Estimated by a model fitted to DFT

When a cubic TbMg(110)/cubic LaMg(110) stack is calculated with surrogate r2SCAN+rVV10, the separation work is 1.78 J m⁻².